Estimates, from a fitted model

# ML-estimated atomic volume Ω [Å³ per atom]; ML-estimated enthalpy of formation ΔH_f [eV/atom]
Th2EuIn3 | 29 -0.50
K4U5F2O16 | 16.5 -3.19
USO5 | 14.9 -2.40
Ba5FNaO12U | 17.1 -2.69
K2UN4O4 [P-1, triclinic] | 17.3 -1.50
strontium uranium iron oxide (Sr2UFeO6) | 13.7 -3.05
U2CrI16O8F10 | 26 -1.38
Na4U5I2O16 | 17.1 -2.90
PuW2O6 [P21/c] | 12.5 -2.58
ThZr | 28 -0.09
ThGa3 intermetallic | 21 -0.54
U2Pt12P7 | 15.9 -0.70
NpINH5F5 | 13.3 -1.92
rubidium plutonium tantalum sulfide (RbPuTa2S7) | 24 -1.42
LiNpCO5 [Pmn21, orthorhombic] | 13.0 -2.49
UBiTe | 30 -0.79
Cs2ThP2O8 | 17.8 -3.04
ThSi1.94Ge0.06O6 | 13.2 -3.48
LiUTlB5O11 | 12.2 -2.66
thorium copper molybdenum oxide (ThCuMo3O12) | 15.1 -2.24
Li2U2Te3O16 | 13.1 -2.03
U3GeBi2Sb4 | 27 -0.56
uranium hafnium selenide (UHfSe5) | 25 -1.31
K3NpO2F4 | 17.5 -3.18
UCo2O6 | 11.1 -2.16
NdPo | 33 -1.51
americium bromide (AmBr2) | 32 -2.00
ThSe2O2 | 19.4 -2.27
uranium tantalum silicide (U0.7Ta0.3Si) | 18.7 -0.51
Na9U5O8F23 | 14.5 -3.24
Rb2ThGe3S9 | 27 -1.11
Li2US2O10 | 13.4 -2.21